Wherever a method is named below, the value is a machine-learned estimate of what it would give, not a calculation or measurement. Some random noise has been added.

For monolayer MoS2 containing Sr at a site normally held by Mo and C substituting for Mo as nearest neighbours, we find the ML-estimated HSE06 pair binding energy (neutral charge states, negative if unbound) to be 1.96 eV.
The best-site segregation energy (interface minus semiconductor interior) that ML-estimated r2SCAN assigns to an interface between alpha-FeSi2 and Ge(001) containing As at a site normally held by Ge (remark: an idealized interface) is about -1.4 eV.
Estimated interface segregation energy (referenced to the dopant inside the semiconductor, negative if the best interface site attracts it) for one B atom in place of a host Si atom at the interface of Si(111) with an overlayer of Y3Ge5 (remark: an idealized interface) (ML-estimated r2SCAN): about -0.1 eV.
For the neutral-pair binding energy of the Bi_B substitutional defect in the first coordination shell of the Cu-on-B substitution in BAs (F-43m), ML-estimated HSE06 yields 1.96 eV.
Method: ML-estimated HSE06; property: pair binding energy; structure: a pair of adjacent defects in rhombohedral LaAlO3 comprising one As atom in place of a host O atom and the Ru_i defect (remark: all defects neutral); value: 3.8 eV.
The entry for ErBi on Si(110) with the N-on-Si substitution at the interface (remark: an idealized interface) records the ML-estimated r2SCAN segregation energy (dopant energy at the best interface site minus that inside the semiconductor) as about -2.91 eV.
Next is the Co interstitial and a vacancy side by side in germanium, where ML-estimated HSE06 puts the neutral-state binding energy at 3.13 eV.
Property: relaxed work of separation (impurity left on the energetically preferred surface); system: the Ni(001)/RuO2(110) (rutile structure) boundary decorated with 2.6 atoms of Ti per square nanometre (remark: this method has passed no lab check, and failed one on pairs that react); ML-estimated r2SCAN+rVV10 value: 2.7 J/m².
Going by ML-estimated HSE06, the defect-pair binding energy (all species neutral, positive for attraction) for a single Si atom replacing O next to a single O interstitial in Sc2O3 (Ia-3) should be 4.57 eV.
For one N atom in an interstitial position and the Cl-on-O substitution in adjacent positions in the ZrO2 lattice, the binding energy (cost of moving the two defects far apart, all species neutral) at the ML-estimated HSE06 level of theory is about 3.0 eV.
The ML-estimated r2SCAN interfacial work of separation for a layer of Ag(001) on a substrate of molybdenum disilicide-type WSi2(001) with B at 0.91 monolayer coverage sandwiched between them (remark: not checked against measurements) is 1.14 J/m2.
In this work, the relaxed separation energy per unit area for an interface holding 12.8 atoms of H per square nanometre between In(101) and C49-type ZrSi2(001) (remark: not checked against measurements) at the ML-estimated r2SCAN level is 0.4 J/m2.
For the pair binding energy (energy of the isolated neutral defects minus that of the neutral pair) of a single W interstitial adjacent to the V_In defect in InGaAs2, ML-estimated HSE06 yields about 3.23 eV.
Property: interface segregation energy (referenced to the dopant inside the semiconductor, negative if the best interface site attracts it); system: the Be-on-Ge substitution at the plane of contact between Gd5Si3 (relaxed from COD 1533596) and Ge(111) (remark: an idealized interface); ML-estimated r2SCAN value: -0.70 eV.
